## AgAlGe2As4 (I-4)
ML-HSE results
estimated band gap: 0.6 eV

## AlAsP (P fraction 0.5625)/GaAsP (P fraction 0.1875) heterojunction (substrate: GaP(001))
ML-HSE06+SOC results
remark: this method failed a lab check
CBO (second layer − the first layer): 0.6 eV

## Mn6CN2 (P-31m), (0001) surface
ML-GGA-PBEsol results
specific surface energy: 2.4 J m⁻²

## monoclinic As3La2Mg2 (Cm, no. 8)
ML-r2SCAN+rVV10 results
formation energy from the elements: -1.3 eV atom⁻¹